Surrogate-model predictions

Formula & Method & Remark & Ideal work of separation [J/m²] \\
\hline
Pm$\bar{3}$m Ti$_{3}$InN(100) on P4/mmm BaNb$_{4}$O$_{6}$(001) & ML-r2SCAN+rVV10 & - & 3.59 \\
Fm-3m Ir2P(111) on Fm-3m Na2Te(110) & ML-r2SCAN+rVV10 & this method failed a lab check: work of separation & 1.08 \\
C2/m NbSb$_{2}$(001) on I4/mmm TiAl$_{3}$(101) & ML-r2SCAN+rVV10 & - & 2.9 \\
C2/m Pt$_{3}$Si(10$\bar{1}$) on P4/nmm PaAs$_{2}$(001) & ML-r2SCAN+rVV10 & - & 2.11 \\
I4/mmm ZrH2(101) on Pnma SrNbO3(010) & ML-r2SCAN+rVV10 & - & 1.92 \\
Cmc2$_{1}$ Sr$_{2}$Nb$_{2}$O$_{7}$(010) on I4/mmm Sr$_{3}$Ti$_{2}$O$_{7}$(001) & ML-r2SCAN+rVV10 & - & 1.02 \\
P-3m1 Zr5Te6(11-20) on P4/mbm YB4(100) & ML-r2SCAN+rVV10 & - & 1.9 \\
Im$\bar{3}$m Ta(110) on Fm$\bar{3}$m ZrB$_{12}$(110) & ML-r2SCAN+rVV10 & - & 5.51 \\
Fm$\bar{3}$m TaC(100) on P4$_{1}$2$_{1}$2 Ti$_{5}$Si$_{4}$(001) & ML-r2SCAN+rVV10 & - & 2.24 \\
I4/mmm HfH$_{2}$(112) on Fm$\bar{3}$m NaI(100) & ML-r2SCAN+rVV10 & this method failed a lab check: work of separation & 0.53 \\
Fd$\bar{3}$m YNi$_{2}$(100) on Immm Ti$_{3}$B$_{4}$(001) & ML-r2SCAN+rVV10 & - & 3.3 \\
P$\bar{3}$m1 NiTe$_{2}$(0001) on P2$_{1}$/m TaS$_{3}$(10$\bar{2}$) & ML-r2SCAN+rVV10 & - & 0.23 \\
Pt(001) on LaB6(111) (calcium hexaboride structure) & ML-r2SCAN+rVV10 & this method has passed no lab check, and failed one on pairs that react & 3.24 \\
P6/mmm ScB$_{2}$(10$\bar{1}$1) on R$\bar{3}$m NaYS$_{2}$(10$\bar{1}$4) & ML-r2SCAN+rVV10 & this method failed a lab check: work of separation & 0.9 \\
Fd$\bar{3}$m ZrMo$_{2}$(110) on Pa$\bar{3}$ SrN$_{2}$O$_{6}$(110) & ML-r2SCAN+rVV10 & this method failed a lab check: work of separation & 2.97 \\
P$\bar{3}$m1 NiTe$_{2}$(0001) on Cmcm ScSi(010) & ML-r2SCAN+rVV10 & - & 1.47 \\
I$\bar{4}$2d CuAlS$_{2}$(101) on Cmcm TlI(010) & ML-r2SCAN+rVV10 & - & 0.32 \\
Fd$\bar{3}$m MgIn$_{2}$S$_{4}$(100) on Fm$\bar{3}$m MgSe(100) & ML-r2SCAN+rVV10 & - & 0.41 \\
Fm$\bar{3}$m HgF$_{2}$(110) on Pmc2$_{1}$ ScAlN$_{2}$(010) [wurtzite (10-10)] & ML-r2SCAN+rVV10 & - & 2.87 \\
Ibam Ti6Ge5(110) on P63/mmc Re(10-10) & ML-r2SCAN+rVV10 & - & 4.63 \\
P6$_{2}$22 NbSi$_{2}$(0001) on F$\bar{4}$3m LiAlSi(100) & ML-r2SCAN+rVV10 & this method failed a lab check: work of separation & 2.45 \\
Im-3m Mo(110) on Pbcn V2C(111) & ML-r2SCAN+rVV10 & - & 4.72 \\
R$\bar{3}$c Al$_{2}$O$_{3}$(0001) on P4/nmm LaCuOSe(101) & ML-r2SCAN+rVV10 & - & 1.78 \\
P4$_{1}$32 Mo$_{3}$Al$_{2}$C(110) on Pmmn RuB$_{2}$(110) & ML-r2SCAN+rVV10 & - & 4.12 \\